{"formula": "rhombohedral RbHoSe2(10-14) with a cubic TbNiSb(110) overlayer", "xc": "ML-r²SCAN+rVV10 with HSE06 band edges", "remark": "4f levels left out", "conduction offset (film less substrate) [eV]": -0.37}
{"formula": "tetragonal BaO2(001) with a cubic GaSb(100) overlayer", "xc": "ML-r²SCAN+rVV10 with HSE06 band edges", "conduction offset (film less substrate) [eV]": -1.16}
{"formula": "cubic SrS(100) with a trigonal BeF2(10-10) overlayer", "xc": "ML-r²SCAN+rVV10 with HSE06 band edges", "conduction offset (film less substrate) [eV]": 2.04}
{"formula": "P63/mmc BN(0001) on F-43m CuCl(110)", "xc": "ML-r²SCAN+rVV10 with HSE06 band edges", "conduction offset (film less substrate) [eV]": 2.30}
{"formula": "cubic ZnSe(110) with a monoclinic LuTaO4(010) overlayer", "xc": "ML-r²SCAN+rVV10 with HSE06 band edges", "conduction offset (film less substrate) [eV]": 0.33}
{"formula": "cubic Cu3NbS4(110) with a cubic LiCl(100) overlayer", "xc": "ML-r²SCAN+rVV10 with HSE06 band edges", "conduction offset (film less substrate) [eV]": 2.65}
{"formula": "cubic Rb2PtCl6(110) with an orthorhombic Sc2Se3(001) overlayer", "xc": "ML-r²SCAN+rVV10 with HSE06 band edges", "conduction offset (film less substrate) [eV]": 0.70}
{"formula": "orthorhombic Te2SO7(110) with a cubic ScPtSb(110) overlayer", "xc": "ML-r²SCAN+rVV10 with HSE06 band edges", "conduction offset (film less substrate) [eV]": -0.87}